Estimates from a network trained on simulations for possibly hypothetical materials

[ML-DFT (r2SCAN)] Y6Rh2N (P21/c), (001) surface: surface energy = 1.15 J/m2
[ML-r²SCAN+rVV10] Rh(110)/ML PdS2 contact: unrelaxed work of separation = 2.54 J/m²
[ML-r²SCAN with HSE06 band edges] Ba2Zn3Mo3N8 (#194), Mo antisite on the Zn site, defect formation energy minimized over growth conditions (remark: further charges may be stable): formation energy with Fermi level in mid gap = 2.35 eV
[ML-DFT (r2SCAN)] (100) Mn3Zn2O4 surface (#109): work function = 3.68 eV
[ML-DFT (r2SCAN)] Ba3Ca3HBr2N3 (#164): shear modulus = 27.6 GPa
[ML-r²SCAN+U] Cs2Mg2W3O12 (P213): bulk modulus = 45.0 GPa
[ML-hybrid DFT (HSE06)] CuZnTiO4 (#91): formation energy = -1.99 eV/atom
[ML-DFT (r2SCAN)] Sr3GaAs3 (#64): formation energy = -1.22 eV/atom
[ML-hybrid DFT (HSE06)] HfTe2S6 (C2/m), (20-1) surface, from the bulk band edges: ionization energy = 6.11 eV
[ML-r²SCAN+rVV10] Au(001) on a TiAl-ended antiperovskite-structured Ti3AlC(001) substrate (remark: this method failed a lab check): work of separation = 3.42 J/m²
[ML-DFT (r2SCAN)] CsNa12 (#139): phonon-limited resistivity at 300 K = 11.8 μΩ cm
[ML-r²SCAN+U and HSE06] KRa3Co2O7 (P63/mmc): static dielectric constant = 15.7
[an ML model of a dielectric-dependent hybrid+SOC] β-AlGaO3/β-Al0.25In0.25Ga1.5O3 interface grown on β-Al0.25Ga1.75O3(−201) (remark: this method failed a lab check): electron barrier from the first layer into the second = -0.76 eV
[ML-DFT (r2SCAN)] Tm3Ni6Bi2 (#229): phonon-limited resistivity at 300 K = 98 μΩ cm
[ML-hybrid DFT (HSE06)] BiSrF5 (#221): estimated band gap = 5.74 eV
[ML-r²SCAN+rVV10] P21/c SrBiO3(010) on Im-3m W(111) (remark: this method failed a lab check): work of separation = 4.00 J/m²